Surrogate-model predictions

c-In2O3, Y on In's site next to interstitial O by estimated HSE06 (remark: shallow levels aren't counted) → location of ε(+2/+1) above the valence band edge 0.67 eV
ceria (CeO2) (space group Fm-3m), sodium in place of one cerium atom paired with a missing oxygen atom by estimated HSE06 (remark: shallow levels aren't counted) → (+2/+1) level measured from the valence band maximum 0.65 eV
hexagonal GaN, Cl interstitial and I occupying one N site side by side by ML-predicted HSE06 → binding energy with pair and constituents neutral 1.34 eV
HfZrO4 (space group Pc), Re substituting for Hf and W on the Zr sublattice side by side, an ordered alloy by ML-HSE06 → energy gain upon Re_Hf(-2) + W_Zr(-3) → Re_Hf–W_Zr(-5) 0.09 eV
4H-SiC, Ga_Si-Pd_C pair by ML-HSE06 (remark: shallow levels aren't counted) → E(-1/-2) − E_VBM 2.59 eV
monoclinic ZrO2, W on Zr's site next to interstitial Li by surrogate HSE06 → binding energy associated with W_Zr(0) + Li_i(+1) → W_Zr–Li_i(+1) 0.18 eV
BAs (space group F-43m), Na substituting B and migrating via a B vacancy, q = +1, zinc-blende by estimated r2SCAN → energy barrier for diffusion (excluding formation) 3.53 eV
zircon-type ZrSiO4, In at a Zr site paired with Zn substituting for Si by estimated HSE06 (remark: shallow levels aren't counted) → ε(0/-1) referenced to the valence band edge 0.88 eV
zinc-blende GaAs, Nb_Ga-C_i pair by ML-estimated HSE06 → defect-pair binding energy for Nb_Ga(+1) + C_i(0) → Nb_Ga–C_i(+1) 0.76 eV
germanium dioxide (GeO2) (space group P3_121), interstitial vanadium diffusion, α-quartz, net charge +5 by estimated hybrid DFT (HSE06) → migration barrier 1.24 eV
cubic Sc2O3, first-neighbour pair formed by a single O vacancy and Li at an interstitial site by surrogate HSE06 (remark: shallow levels aren't counted) → 0/-1 ionization level above the VBM 5.57 eV
monoclinic HfO2 (space group P21/c), Si substituting for O as a nearest neighbour of the Cu interstitial by surrogate HSE06 (remark: shallow levels aren't counted) → E_C − ε(+1/0) 2.76 eV